Wherever a method is named below, the value is a machine-learned estimate of what it would give, not a calculation or measurement. Some random noise has been added.

Property: interstitial-to-cluster binding energy; system: the complex formed when a single Ti interstitial joins a dopant-vacancy complex of composition ZnV in diamond-cubic Ge (Fd-3m) (remark: all defects neutral); ML-estimated HSE06 value: 2.80 eV.
For the binding energy (positive if they attract) (between neutral defects) for the B-Au pair (B$_\text{Mg}$–Au$_\text{Mg}$) in B1 magnesium oxide, the ML-estimated HSE06 value is about 5.25 eV.
With exchange and correlation described by ML-estimated HSE06, the total binding energy (fully separated minus clustered, neutral charge states throughout) for the Bi3V cluster in diamond cubic Si (Fd-3m) is about 5.39 eV.
In ML-estimated r²SCAN, the dopant segregation energy associated with an interstitial Li atom located at the Ge(100)/Ru boundary (remark: an idealized interface) is -0.5 eV.
ML-estimated HSE06 puts the binding energy (isolated defects minus complex) for neutral pair from neutral constituents for the H-Bi pair (H_i–Bi_Ge) in α-quartz germanium dioxide (P3_121, trigonal) at 2.1 eV.
Modelling a single As atom replacing Si where amorphous Ga0.7La0.3O1.5 meets Si(100) (remark: an idealized interface; a learned potential made the glass) with ML-estimated r²SCAN, one finds that the segregation energy (best interface site versus semiconductor bulk, negative values favour pile-up) is -0.72 eV.
Property: incremental binding energy (separate cluster and interstitial minus the combined complex, all neutral); system: a single W interstitial added to the Al4V complex in diamond-cubic Ge (Fd-3m); ML-estimated HSE06 value: 2.9 eV.
Q: What is the ML-estimated r²SCAN interface segregation energy (referenced to the dopant inside the semiconductor, negative if the best interface site attracts it) for Hf at an interstitial site at the buried interface of PtTe2-covered Si(110) (remark: an idealized interface)? A: -2.9 eV.
For the Nb(110)/HfO2(-111) (baddeleyite type) stack with 5.7 atoms of B per square nanometre between the layers (remark: not checked against measurements), the interfacial work of separation (both surfaces relaxed, impurity retained by the one that binds it more strongly) expected from ML-estimated r²SCAN is about 1.20 J m-2.
Turning to an extra Zn atom between lattice sites at the amorphous HfSiO4/Si(100) interface (remark: an idealized interface; a learned potential made the glass), the ML-estimated r²SCAN interface segregation energy amounts to -0.5 eV.
Evaluating the interfacial work of separation (both surfaces relaxed, impurity retained by the one that binds it more strongly) for the interface between Bi(0001) and MnP-structured NiSi(011) containing Cl impurities at 1.3e15 cm⁻² (remark: not checked against measurements) with ML-estimated r²SCAN gives about 0.1 J m-2.
For the solute segregation energy (energy with the dopant at its preferred interface site less that with it in the semiconductor) of a single B atom replacing Si at the plane of contact between WSi2 and SiGe(110) (remark: an idealized interface), ML-estimated r²SCAN yields -0.9 eV.
The table lists the ML-estimated HSE06 pair binding energy (neutral defects, > 0 is attractive) for a Ni_Ti-Znᵢ pair in tetragonal strontium titanate (I4/mcm, #140) as 4.12 eV.
ML-estimated r²SCAN relaxed adhesion energy (work per area to split the interface, minimized over which surface keeps the impurity) for Ir(111) bonded to B-type pentoxide-structured Ta2O5(111) with an amount of N equivalent to 0.12 ML in between (remark: not checked against measurements): about 0.7 J m-2.
For Cu(001)/HfO2(110) (polar orthorhombic hafnia type) with 9.6e14 F atoms per square centimetre between film and substrate (remark: not checked against measurements), ML-estimated r²SCAN gives the interfacial work of separation (both surfaces relaxed, impurity retained by the one that binds it more strongly) as 1.21 J m-2.
With ML-estimated HSE06, the E<sub>b</sub> for neutral pair from neutral constituents (energy released on pairing) for Ru on Si's site next to interstitial Ag in diamond cubic Si (Fd-3m) is about 2.21 eV.
Within ML-estimated HSE06, the pairing energy (neutral pair from neutral constituents, isolated defects minus complex) for a defect pair of substitutional Sn on the W site and substitutional Ba on the W site in 2H-WS₂ comes to 0.70 eV.
Applied to a pair made of substitutional vanadium on the copper site and titanium at an interstitial site in Cu2 O1 (Pn-3m), ML-estimated HSE06 gives the binding energy of the complex for neutral defects (energy cost of separating the pair) as about 1.7 eV.
